Machine-learning estimates for possibly hypothetical materials.

Calculations on TlTaOCl$_4$ (R$\bar{3}$) with ML-r2SCAN+rVV10 yield a valence-band density-of-states effective mass of 3.59 m_e.

With ML-r²SCAN, we obtain for LiVCoAl (F$\bar{4}$3m) a valence-band density-of-states effective mass of 3.58 m_e.

Calculations on KSiIO$_6$ (P312) with ML-r²SCAN yield a valence-band density-of-states effective mass of 24.8 m_e.

Calculations on LaAg(SO$_4$)$_2$ (P$\bar{3}$m1) with ML-r²SCAN yield a valence-band density-of-states effective mass of 25.7 m_e.